README: all listed values are machine-learned estimates of what the stated method would give and should not be cited as calculations or measurements. Some random noise has been added.

For the defect-pair binding energy for As on the N sublattice next to Nb substituting for B in BN (P63/mmc) (remark: all defects neutral), the ML-estimated HSE06 value is about 1.6 eV.
Within ML-estimated HSE06, the neutral-pair binding energy (positive when the pair is more stable than its separate neutral parts) for WS2 (P63/mmc) with an interstitial Zn atom sitting right next to interstitial Fe comes to 0.9 eV.
Modelling a complex of Cl at an interstitial site and Zr at an interstitial site at nearest-neighbour separation in ZrSiO4 (I41/amd) with ML-estimated HSE06, one finds that the pair binding strength (energy by which the neutral pair lies below its separate neutral constituents) is about 5.81 eV.
If ML-estimated HSE06 is used for one Cr atom in place of a host In atom immediately neighbouring Al occupying one In site in bixbyite In2O3, the resulting pair binding strength (energy by which the neutral pair lies below its separate neutral constituents) is 0.2 eV.
Using ML-estimated HSE06, we find that the association energy (energy released on pairing, with all species neutral) for the 1NN complex of an interstitial Na atom with the Sc interstitial in Al2O3 (R-3c) is -0.65 eV.
For the pair binding energy (neutral charge states, negative if unbound) of the nearest-neighbour pair of a single Nb interstitial and the Te_N substitutional defect in GaN, ML-estimated HSE06 yields 0.13 eV.
We consider the nearest-neighbour configuration of interstitial Cl and Na substituting for Zr in ZrO2 (P21/c) (remark: all defects neutral), for which the ML-estimated HSE06 pair binding energy is 2.0 eV.
In the ML-estimated HSE06 description of a complex of an extra Mn atom between lattice sites and Sr on the Zn sublattice at nearest-neighbour separation in ZnO, the binding energy (separated minus paired, all defects neutral) is 0.7 eV.
ML-estimated HSE06 | P occupying one Zr site adjacent to Fe at a site normally held by Zr in monoclinic ZrO2 | association energy (energy released on pairing, with all species neutral) | about 4.91 eV
Modelling Ni substituting for Zn in the first coordination shell of substitutional Na on the Zn site in ZnS (F-43m) with ML-estimated HSE06, one finds that the pair binding energy (neutral charge states, negative if unbound) is 3.0 eV.
The neutral complex binding energy for the nearest-neighbour pair of one O atom in an interstitial position and an interstitial Zn atom in InP (F-43m), according to ML-estimated HSE06, is 1.0 eV.
The pair stabilization energy (energy saved by combining two neutral defects into a neutral complex) for a pair of adjacent defects in In0.5Ga0.5As, with In and Ga in alternate (001) planes (the real alloy is mostly random) comprising the B-on-Ga substitution and the Ti interstitial, according to ML-estimated HSE06, is 0.6 eV.
Applied to 3C-SiC with Ta occupying one Si site sitting right next to a single N atom replacing C, ML-estimated HSE06 gives the association energy (energy released on pairing, with all species neutral) as 1.0 eV.
For the nearest-neighbour pair of substitutional Hf on the Zr site and Ge substituting for Zr in ZrO2 (remark: all defects neutral), the defect-defect binding energy expected from ML-estimated HSE06 is 0.3 eV.
Within ML-estimated HSE06, the binding energy (energy released when two neutral defects form a neutral pair) for a complex of Ga substituting for In and the F-on-P substitution at nearest-neighbour separation in InP comes to 0.1 eV.
For the neutral-pair binding energy (positive when the pair is more stable than its separate neutral parts) for a single S adatom and a single P atom replacing W side by side in monolayer WSe2, the ML-estimated HSE06 value is 0.47 eV.
For the defect-pair binding energy (all species neutral, positive for attraction) for the nearest-neighbour configuration of one B atom in an interstitial position and B substituting for Zn in zinc-blende ZnTe, the ML-estimated HSE06 value is 2.3 eV.
